What's the ML-estimated elastic constant C11 of Co0.2Ni0.8? It's 280 GPa.